B2H4N12 (P21/c) by ML-r2SCAN+rVV10 -> elastic stiffness C13 12 GPa
Y3Ga5 (Cmcm, orthorhombic) by ML-r²SCAN -> elastic stiffness C13 45 GPa
CsAgF3 (I4/mcm, tetragonal) by ML-r²SCAN -> elastic stiffness C13 34 GPa
Ba4CaInSn5 (P-6m2, hexagonal) by ML-r²SCAN -> elastic stiffness C13 18 GPa
Sr3RhN3 (P6_3/m, hexagonal) by ML-r²SCAN -> elastic stiffness C13 43 GPa
CrIn4Fe3Te3O22 (P-31c, trigonal) by ML-r2SCAN+U -> elastic stiffness C13 118 GPa
Ba2GaSiP (P2_1/m, monoclinic) by ML-r2SCAN+rVV10 -> elastic stiffness C13 22 GPa
Cd(BH4)2 (P4_2nm, tetragonal) by ML-r²SCAN -> elastic stiffness C13 18 GPa
Mg4Ni3Al (P4/mmm, tetragonal) by ML-r²SCAN -> elastic stiffness C13 70 GPa
Y2Pt4Sn3As (Pm) by ML-r²SCAN -> elastic stiffness C13 105 GPa
ScMg2B2 (I4/mmm, tetragonal) by ML-r²SCAN -> elastic stiffness C13 38 GPa
Tm6Cu2Ge (Immm) by ML-r²SCAN -> elastic stiffness C13 47 GPa
CaAl3 (Pmmn) by ML-r²SCAN -> elastic stiffness C13 34 GPa
Cs2NaCoF6 (I4/mmm) by ML-r2SCAN+U -> elastic stiffness C13 27 GPa
Sr2P2Se6 (P21/c) by ML-r2SCAN+rVV10 -> elastic stiffness C13 21 GPa
Y6Sn5In (Cmmm, orthorhombic) by ML-r²SCAN -> elastic stiffness C13 53 GPa